1. bilayer CaCl3: ML-r2SCAN+rVV10 (remark: this method failed a lab check) work of separation W_sep 0.217 J m⁻²
2. bilayer HfZrS6: ML-r2SCAN+rVV10 (remark: this method failed a lab check) work of separation W_sep 0.325 J m⁻²
3. bilayer SnCr2S4: ML-r2SCAN+rVV10 (remark: this method failed a lab check) work of separation W_sep 0.401 J m⁻²
4. bilayer Sc2PS2: ML-r2SCAN+rVV10 (remark: this method failed a lab check) work of separation W_sep 0.337 J m⁻²
5. bilayer MgAl2Se4: ML-r2SCAN+rVV10 (remark: this method failed a lab check) work of separation W_sep 0.234 J m⁻²
6. bilayer InSiS3: ML-r2SCAN+rVV10 (remark: this method failed a lab check) work of separation W_sep 0.242 J m⁻²
7. bilayer Ge5S2I6: ML-r2SCAN+rVV10 (remark: this method failed a lab check) work of separation W_sep 0.242 J m⁻²
8. bilayer Nb2Te: ML-r2SCAN+rVV10 (remark: this method failed a lab check) work of separation W_sep 0.520 J m⁻²
9. bilayer PdS: ML-r2SCAN+rVV10 (remark: this method failed a lab check) work of separation W_sep 0.496 J m⁻²
10. bilayer VOBr2: ML-r2SCAN+rVV10 (remark: this method failed a lab check) work of separation W_sep 0.235 J m⁻²
11. bilayer In2Cl5: ML-r2SCAN+rVV10 (remark: this method failed a lab check) work of separation W_sep 0.205 J m⁻²
12. bilayer LuBiTe3: ML-r2SCAN+rVV10 (remark: this method failed a lab check) work of separation W_sep 0.283 J m⁻²
13. bilayer CoSe: ML-r2SCAN+rVV10 (remark: this method failed a lab check) work of separation W_sep 0.380 J m⁻²
14. bilayer SbS2: ML-r2SCAN+rVV10 (remark: this method failed a lab check) work of separation W_sep 0.318 J m⁻²
15. bilayer RbGa3H3O3: ML-r2SCAN+rVV10 (remark: this method failed a lab check) work of separation W_sep 0.292 J m⁻²
16. bilayer SrTl2Se6: ML-r2SCAN+rVV10 (remark: this method failed a lab check) work of separation W_sep 0.364 J m⁻²
17. bilayer BiBr3: ML-r2SCAN+rVV10 (remark: this method failed a lab check) work of separation W_sep 0.179 J m⁻²
18. bilayer ZnGeSe3: ML-r2SCAN+rVV10 (remark: this method failed a lab check) work of separation W_sep 0.275 J m⁻²
19. bilayer BiO2Se: ML-r2SCAN+rVV10 (remark: this method failed a lab check) work of separation W_sep 0.391 J m⁻²
20. bilayer NbTeS: ML-r2SCAN+rVV10 (remark: this method failed a lab check) work of separation W_sep 0.378 J m⁻²
21. bilayer InTe: ML-r2SCAN+rVV10 (remark: this method failed a lab check) work of separation W_sep 0.229 J m⁻²
22. bilayer ReAg2F6: ML-r2SCAN+rVV10 (remark: this method failed a lab check) work of separation W_sep 0.350 J m⁻²
23. bilayer ScAsS4: ML-r2SCAN+rVV10 (remark: this method failed a lab check) work of separation W_sep 0.239 J m⁻²
24. bilayer V3Br8: ML-r2SCAN+rVV10 (remark: this method failed a lab check) work of separation W_sep 0.215 J m⁻²